Machine-learning estimates, not calculations

Q: What does surrogate HSE06 give for the Sc_Hf-W_Hf pair in polar orthorhombic HfO2 (remark: shallow levels aren't counted)?
A: The transition level for 0/-1 relative to the VBM is 3.67 eV.